Q: What does ML-r²SCAN with HSE06's shift give for P10Se15Sn2Te73 glass (remark: a learned potential made the glass; this method failed a lab check)?
A: The predicted band gap energy by the Tauc method is 0.52 eV.

Task: estimate the ML-r²SCAN with HSE06's shift result for S69Si31 glass (remark: a learned potential made the glass; this method failed a lab check).
Answer: predicted band gap energy by the Tauc method 3.49 eV

Q: What does ML-r²SCAN with HSE06's shift give for Si0.65B0.22P0.08Sn0.05O1.93 glass (remark: a learned potential made the glass; this method failed a lab check)?
A: The predicted band gap energy by the Tauc method is 6.00 eV.

Q: What does ML-r²SCAN with HSE06's shift give for Sr0.62Ti0.28Ta0.1O1.43 glass (remark: a learned potential made the glass; this method failed a lab check)?
A: The predicted band gap energy by the Tauc method is 4.77 eV.